Estimates from a network trained on simulations for materials that may not exist (not first-principles results).

Calculations on a crystalline Zr3Cd electrode on a-Al2O3 with ML-r2SCAN meta-GGA (remark: a learned potential made the glass; this method failed a lab check) yield a gate electrode EWF of 3.69 eV.
Calculations on monolayer SnSe2 on Au(111) with ML-r²SCAN+rVV10 with HSE06 band edges (remark: this method failed a lab check) yield a φBn of 0.04 eV.
With ML-r2SCAN meta-GGA, we obtain for Na2LiGaP2 [Ibam] a static εr of 14.1.
With ML-DFT (PBEsol), we obtain for CsY2O2 [I4/mmm] a heat of formation of -2.22 eV per atom.
Calculations on a neutral nickel monovacancy in Hf6MnCdSi2Ni2 [Pm] (nickel-rich environment) with ML-r2SCAN meta-GGA yield a formation energy E_f of 1.92 eV.
With ML-r2SCAN meta-GGA, we obtain for SrIn2O4 [Pnma] an incompressibility of 146 GPa.
Calculations on TaNb2AlB8 [P6/mmm] with ML-r²SCAN, quasi-harmonic to first order yield a mean linear thermal expansion coefficient at 300 K from r2SCAN of 7.1 ppm/°C.
Calculations on Nb3(Ru2O7)2 [P21/c] with ML-r2SCAN meta-GGA yield a heat of formation of -1.97 eV per atom.
With ML-r²SCAN with HSE06 band edges, we obtain for H-terminated diamond(111) covered by HfNi2Ga (remark: this method failed a lab check) a φBn of 4.80 eV.
Calculations on diamond(111) covered by TiC with ML-r2SCAN meta-GGA yield an interfacial energy γ of 2.84 J m⁻².
With ML-r²SCAN+rVV10 with HSE06 band edges, we obtain for V(110) on a Sb2O3(100) (valentinite structure) substrate a φBn of 1.00 eV.
Calculations on the β-Al0.25In0.25Ga1.5O3/β-Ga0.5Al1.5O3 interface on β-Al1.5In0.5O3(001) with an ML model of a dielectric-dependent hybrid with spin–orbit coupling (remark: this method failed a lab check) yield a conduction band offset (β-Al1.5Ga0.5O3 relative to β-Al0.25In0.25Ga1.5O3) of 1.26 eV.
With ML-r2SCAN meta-GGA, we obtain for BaSrIn2 [Pmm2] a ρ(300 K) of 62 micro-ohm cm.
Calculations on GaSiSe3 [I422] with ML-HSE06 with spin-orbit coupling where it matters, averaged at 300 K, over all directions yield an average hole effective mass (HSE06) of 1.05 m0.
With ML-r2SCAN meta-GGA, we obtain for AgV2Se4 [Fd-3m] a bare plasma frequency ωpl of 1.47 eV.
With ML-r2SCAN meta-GGA, we obtain for CsNaTiO3 [Cmcm] a G-modulus of 30.8 GPa.
Calculations on a-Te0.41Sb0.39Ga0.13Ge0.07 with ML-r²SCAN+rVV10 (remark: a learned potential made the glass) yield a density ρ of 5.76 g/cm³.
With ML-r²SCAN+U, we obtain for CuZnFe4O8 [C2/m] a heat of formation of -1.55 eV per atom.
Calculations on Mg2Zr4As5 [P-3m1] with ML-r2SCAN meta-GGA yield a heat of formation of -1.06 eV per atom.
Calculations on IrSi3P3 [P1] with ML-HSE06 hybrid DFT (remark: without LO-TO splitting) yield a highest optical phonon frequency at Γ of 545 cm^-1.
With ML-r²SCAN+rVV10 with HSE06 band edges, we obtain for Al on Mg's site in MgSnAsP [I212121] (in the growth that favours it most) (remark: further charges may be stable) a defect formation energy at mid-gap of 0.29 eV.
Calculations on Br on Te's site in Mg3HgTe4 [I-42m] (in the growth that favours it most) with ML-r²SCAN+rVV10 with HSE06 band edges (remark: further charges may be stable) yield a defect formation energy at mid-gap of 0.59 eV.
Calculations on MgSc2F(10-11) surface [R-3] with ML-r2SCAN meta-GGA yield a WF of 3.25 eV.
With ML-r²SCAN+rVV10, we obtain for I4/mmm KrF2(112) on P-3m1 Nd2O3(0001) (remark: this method failed a lab check) an ideal work of separation (W_sep) of 1.30 J m⁻².